Surrogate-model predictions (not calculations)

formula; theory; remark; predicted Tauc-plot optical bandgap [eV]
amorphous As55Zr24W21 oxide; ML-r2SCAN with HSE06's shift; "a learned potential made the glass; this method failed a lab check"; 4.32
amorphous W68Nb22Al10 oxide; ML-r2SCAN with HSE06's shift; "a learned potential made the glass; this method failed a lab check"; 4.06
amorphous La51Mg20Si19Sc10 oxide; ML-r2SCAN with HSE06's shift; "a learned potential made the glass; this method failed a lab check"; 5.55
amorphous Zr-Mg-O-N (cation ratio Zr:Mg = 91:9, N/(N+O) = 0.18); ML-r2SCAN with HSE06's shift; "a learned potential made the glass; this method failed a lab check"; 3.71
amorphous BiZrNbOx (Bi:Zr:Nb = 35:33:32); ML-r2SCAN with HSE06's shift; "a learned potential made the glass; this method failed a lab check"; 3.85
amorphous SiBNaOx (Si:B:Na = 78:11:11); ML-r2SCAN with HSE06's shift; "a learned potential made the glass; this method failed a lab check"; 7.36
amorphous Hf-Mg-Al-Zr-O-N (cation ratio Hf:Mg:Al:Zr = 36:24:23:17, N/(N+O) = 0.09); ML-r2SCAN with HSE06's shift; "a learned potential made the glass; this method failed a lab check"; 4.52
amorphous SiHfZrMgOx (Si:Hf:Zr:Mg = 43:37:15:5); ML-r2SCAN with HSE06's shift; "a learned potential made the glass; this method failed a lab check"; 5.71
amorphous NbAlTaOx (Nb:Al:Ta = 38:37:25); ML-r2SCAN with HSE06's shift; "a learned potential made the glass; this method failed a lab check"; 4.41
amorphous Si-Y-Ca-O-N (cation ratio Si:Y:Ca = 77:15:8, N/(N+O) = 0.75); ML-r2SCAN with HSE06's shift; "a learned potential made the glass; this method failed a lab check"; 4.40
amorphous Si-Al-O-N (cation ratio Si:Al = 63:37, N/(N+O) = 0.08); ML-r2SCAN with HSE06's shift; "a learned potential made the glass; this method failed a lab check"; 6.17
amorphous Si–Sb–Te (7 at.% Si, 36 at.% Sb and 57 at.% Te); ML-r2SCAN with HSE06's shift; "a learned potential made the glass; this method failed a lab check"; 0.77
amorphous HfLaBaGeOx (Hf:La:Ba:Ge = 43:41:9:7); ML-r2SCAN with HSE06's shift; "a learned potential made the glass; this method failed a lab check"; 5.35
amorphous B51Si40P9 oxide; ML-r2SCAN with HSE06's shift; "a learned potential made the glass; this method failed a lab check"; 8.03
amorphous Bi–Ga–Sb–S (16 at.% Bi, 13 at.% Ga, 4 at.% Sb and 67 at.% S); ML-r2SCAN with HSE06's shift; "a learned potential made the glass; this method failed a lab check"; 1.78
amorphous TaTiOx (Ta:Ti = 83:17); ML-r2SCAN with HSE06's shift; "a learned potential made the glass; this method failed a lab check"; 4.46